Learned estimates of DFT results for possibly hypothetical materials (not first-principles results).

We ran ML-r²SCAN with hybrid band edges on amorphous Lu1O1.71Mg0.19 on monolayer MoSe2 (remark: a learned potential made the glass; this method failed a lab check) and found that its CBO (barrier for electrons) is 2.77 eV.

We ran ML-r²SCAN with hybrid band edges on LaScO3/SiGe (remark: a learned potential made the glass; this method failed a lab check) and found that its CBO (barrier for electrons) is 2.21 eV.

We ran ML-r²SCAN with hybrid band edges on Si0.6Ga0.4O1.1N0.47/4H-SiC (remark: a learned potential made the glass; this method failed a lab check) and found that its CBO (barrier for electrons) is 0.84 eV.

We ran ML-r²SCAN with hybrid band edges on Al0.7Sc0.3O1.29N0.14/MoSe2 monolayer (remark: a learned potential made the glass; this method failed a lab check) and found that its CBO (barrier for electrons) is 2.01 eV.

When N2Ti2O7/GaN is calculated with ML-r²SCAN with hybrid band edges (remark: a learned potential made the glass; this method failed a lab check), the CBO (barrier for electrons) is 0.89 eV.

We ran ML-r²SCAN with hybrid band edges on amorphous Zr0.8Mg0.2O1.8 on Si (remark: a learned potential made the glass; this method failed a lab check) and found that its CBO (barrier for electrons) is 1.29 eV.

We ran ML-r²SCAN with hybrid band edges on amorphous Sc1O1.29N0.14 on 4H-SiC (remark: a learned potential made the glass; this method failed a lab check) and found that its CBO (barrier for electrons) is 0.36 eV.

When Ge2Sc2O7/InAlAs2 is calculated with ML-r²SCAN with hybrid band edges (remark: a learned potential made the glass; this method failed a lab check), the CBO (barrier for electrons) is 1.23 eV.